Machine-learning estimates, not calculations

| Crystal | Space group | System | Theory | Remark | Result |
|---|---|---|---|---|---|
| bixbyite In2O3 | - | As on O's site next to Ca on In's site | surrogate HSE06 | - | binding energy (positive if they attract) (Fermi level at mid-gap) 2.47 eV |
| rhombohedral LaAlO3 | R-3c | lanthanum atom occupying an aluminum site next to a rhenium atom occupying an aluminum site | ML-predicted HSE06 | - | neutral binding energy 0.22 eV |
| β-Ga2O3 | - | 1NN complex of F at a site normally held by O with an extra Cl atom between lattice sites | ML-predicted HSE06 | - | binding energy for E_F pinned at the conduction band's bottom 1.3 eV |
| alpha-GaN | - | B_Ga substitution next to chlorine on the nitrogen site | ML-predicted HSE06 | - | binding energy in the neutral charge state 1.26 eV |
| wurtzite ZnO | - | nearest-neighbour configuration of Sn at a site normally held by Zn and N substituting for O | estimated HSE06 | - | stabilization energy of the pair in N_O(-1) + Sn_Zn(+2) → N_O–Sn_Zn(+1) 1.81 eV |
| m-HfO2 | - | Fe_Hf substitution beside bromine in place of one oxygen atom | ML-estimated HSE06 | - | complex binding energy, Br_O(+1) + Fe_Hf(-2) → Br_O–Fe_Hf(-1) 1.5 eV |
| ZB GaAs | - | Hf on Ga's site next to Ti on Ga's site | ML-HSE06 | - | binding energy (positive if they attract) (Fermi level at the valence band's top) -0.23 eV |
| anatase TiO2 | - | complex of substitutional manganese on the titanium sublattice and zirconium at a titanium site | ML-estimated HSE06 | shallow levels aren't counted | (+2/+1) level measured from the valence band maximum 0.89 eV |
| crystalline InGaZnO4, with Ga and Zn ordered in rows | - | substitutional Si on the In site with substitutional Zr on the Zn site as its nearest neighbour | ML-estimated HSE06 | - | binding energy in the neutral charge state -0.26 eV |
| α-quartz SiO2 | - | F on O's site next to interstitial Li | ML-HSE06 | - | energy lowering upon pairing, F_O(+1) + Li_i(+1) → F_O–Li_i(+2) -1.11 eV |
| zinc-blende SiGe | - | P at a Si site beside F replacing a Si atom, an ordered alloy | ML-HSE06 | shallow levels aren't counted | transition level above valence band (+1/0) 0.45 eV |
| hexagonal GeO2 | - | Li on Ge's site next to Sc on Ge's site | ML-estimated HSE06 | - | binding energy (attraction positive) for Li_Ge(-1) + Sc_Ge(-1) → Li_Ge–Sc_Ge(-2) 0.5 eV |
| fluorite CeO2 | - | complex of a single Na atom replacing Ce and the Si_O substitutional defect at nearest-neighbour separation | ML-estimated HSE06 | shallow levels aren't counted | +5/+3 ionization level above the VBM 0.74 eV |
| SiC | P63mc | I migration by the vacancy mechanism, 4H, on Si's site, paired with a vacancy of Si, charge 0 | ML-HSE06 | - | migration energy 4.97 eV |
| 2H-WS2 | P63/mmc | Cl_S-Zn_W pair | estimated HSE06 | - | binding energy of the -1 complex 1.69 eV |
| ZnSe | F-43m | Fe(Zn) diffusing via V(Zn) [+1], zinc-blende | estimated r2SCAN | - | activation energy for migration 1.65 eV |